formula  space group  case  theory  remark  result
Ac6Zn9Se6S8O4  Cc, no. 9  (111) surface, from the bulk band edges  ML-HSE06  -  ionisation energy 5.8 eV
Pd4Pt  R-3m, no. 166  -  ML-r2SCAN  -  plasma frequency 6.7 eV
VPd  R-3m, no. 166  -  ML-PBEsol  -  electrical resistivity at 300 K 36 μΩ·cm
CsSn4S8  R-3m  (10-11) surface  ML-r2SCAN  -  E_vac − E_F 4.6 eV
SiTiO4 on top of Si  -  -  ML-r2SCAN with hybrid band edges  a learned potential made the glass; this method failed a lab check  ΔE_c (SiTiO4 relative to Si) 0.9 eV
silver aluminate  R-3m, no. 166  bromine on the oxygen site  ML-DD-RSH-CAM  further charges may be stable  trap level E_t − E_v (0/+) 3.4 eV
Be2PbTeO6  Fm-3m  -  ML-r2SCAN  -  electron effective mass 0.6 m_e
titanium  P63/mmc, no. 194  dilute limit of Rh doping  ML-r2SCAN  -  dissolution energy from the elemental solute -0.9 eV
VFe(AsO4)2  C2/m, no. 12  -  ML-r2SCAN+U and HSE06  -  static dielectric constant ε_0 13
amorphous Hf52Zr48 oxynitride with 62% N  -  -  ML-r2SCAN+rVV10  a learned potential made the glass  density ρ 8.0 g/cc
Ga3AgBiB5O14  R-3m, no. 166  -  ML-r2SCAN  -  bulk modulus B_0 155 GPa
Fe2GeO5  Pbam, no. 55  (010) surface  ML-r2SCAN  -  ionisation energy 6.8 eV